Estimates, from a fitted model

ML-estimated fundamental gap [electron volts]:
Ba5Mn8S23C = 1.78
In$_{0.99}$Ga$_{0.01}$N = 0.88
Sc$_{0.87}$Bi$_{0.13}$AsO$_4$ = 4.41
H$_4$HgO$_2$Rb$_2$Se$_2$ = 2.33
Zn$_{0.99}$Ga$_{0.01}$As$_{0.05}$Se$_{0.95}$ = 2.43
O$_8$Pb$_2$S$_3$ = 4.31
Eu$_{2.7}$Sm$_{0.3}$O$_4$ = 3.31
cubic Cd$_{0.97}$Mo$_{0.03}$Se (F$\bar{4}$3m, cubic) = 1.75
Bi$_2$Br$_4$O$_{13}$ = 3.87
monoclinic Sc$_{0.15}$Y$_{3.85}$N$_2$S$_3$ (C2/m, monoclinic) = 2.26
HfO$_7$Y$_3$ = 5.10
Mo$_2$Na$_2$O$_{11}$Se$_2$ = 3.47
ordered Te$_{0.5}$S$_4$Se$_{0.5}$Tl$_3$Sb = 1.49
CsSmCdSe$_{2.88}$Te$_{0.12}$ = 2.36
Dy$_2$P$_4$S$_{16}$Sr$_3$ = 3.14
K0.2Li1.8Ti6O13 = 3.48